Neural-network predictions for possibly hypothetical materials (not simulated directly)

ML-r²SCAN run on ScCo4Sn2Ge4 (I-42m) finished: elastic stiffness C66 = 52.0 GPa